non-crystalline silicon aluminum tantalum oxynitride (Al/(Si+Al+Ta) = 0.18, Ta/(Si+Al+Ta) = 0.16, N/(N+O) = 0.24); ML-r2SCAN (remark: a learned potential made the glass); formation energy E_f -2.4 eV per atom
non-crystalline Si0.11Sb0.09S0.8; ML-r2SCAN+D3 (remark: a learned potential made the glass); formation energy E_f -0.2 eV per atom
amorphous La51Si34Al15 oxynitride with 37% N; ML-r2SCAN (remark: a learned potential made the glass); formation energy E_f -2.6 eV per atom
non-crystalline silicon strontium aluminum oxynitride (Sr/(Si+Sr+Al) = 0.34, Al/(Si+Sr+Al) = 0.29, N/(N+O) = 0.34); ML-r2SCAN (remark: a learned potential made the glass); formation energy E_f -2.5 eV per atom
non-crystalline Ga0.54Ge0.11Se0.35; ML-r2SCAN+D3 (remark: a learned potential made the glass); formation energy E_f -0.4 eV per atom
non-crystalline Ge0.06Si0.43Se0.31S0.2; ML-r2SCAN+D3 (remark: a learned potential made the glass); formation energy E_f -0.3 eV per atom
non-crystalline Ge0.26As0.18Te0.16Se0.4; ML-r2SCAN+D3 (remark: a learned potential made the glass); formation energy E_f -0.1 eV per atom
amorphous La52Si36Sr12 oxide; ML-r2SCAN (remark: a learned potential made the glass); formation energy E_f -3.4 eV per atom
non-crystalline Si0.5Mg0.31Sc0.19O1.59; ML-r2SCAN (remark: a learned potential made the glass); formation energy E_f -3.1 eV per atom
non-crystalline Ge0.08Si0.09S0.83; ML-r2SCAN+D3 (remark: a learned potential made the glass); formation energy E_f -0.2 eV per atom
non-crystalline Si0.68La0.23Ta0.09O1.93; ML-r2SCAN (remark: a learned potential made the glass); formation energy E_f -3.1 eV per atom
amorphous S45Y36Sr19 oxide; ML-r2SCAN (remark: a learned potential made the glass); formation energy E_f -3.0 eV per atom
amorphous As24Ge9Te67; ML-r2SCAN+D3 (remark: a learned potential made the glass); formation energy E_f 0.1 eV per atom
non-crystalline silicon yttrium aluminum oxynitride (Y/(Si+Y+Al) = 0.29, Al/(Si+Y+Al) = 0.17, N/(N+O) = 0.15); ML-r2SCAN (remark: a learned potential made the glass); formation energy E_f -2.9 eV per atom
amorphous Si60Al18Sc13Mg9 oxynitride with 23% N; ML-r2SCAN (remark: a learned potential made the glass); formation energy E_f -2.6 eV per atom
amorphous Sr48Ta29Si23 oxide; ML-r2SCAN (remark: a learned potential made the glass); formation energy E_f -3.2 eV per atom
non-crystalline silicon tantalum strontium oxynitride (Ta/(Si+Ta+Sr) = 0.41, Sr/(Si+Ta+Sr) = 0.07, N/(N+O) = 0.1); ML-r2SCAN (remark: a learned potential made the glass); formation energy E_f -2.7 eV per atom
amorphous As47Sc39Ti14 oxynitride with 17% N; ML-r2SCAN (remark: a learned potential made the glass); formation energy E_f -2.4 eV per atom
non-crystalline Ge0.48Se0.07S0.45; ML-r2SCAN+D3 (remark: a learned potential made the glass); formation energy E_f -0.2 eV per atom
non-crystalline Al0.48Mg0.34Ti0.12Si0.06O1.42; ML-r2SCAN (remark: a learned potential made the glass); formation energy E_f -3.0 eV per atom
amorphous Al67Si33 oxynitride with 37% N; ML-r2SCAN (remark: a learned potential made the glass); formation energy E_f -2.3 eV per atom
non-crystalline Al0.4La0.37Si0.18Ta0.05O1.64; ML-r2SCAN (remark: a learned potential made the glass); formation energy E_f -3.4 eV per atom
amorphous Si57Ta43 oxynitride with 33% N; ML-r2SCAN (remark: a learned potential made the glass); formation energy E_f -2.2 eV per atom
non-crystalline Al0.49Si0.38Ta0.07Y0.06O1.76; ML-r2SCAN (remark: a learned potential made the glass); formation energy E_f -3.1 eV per atom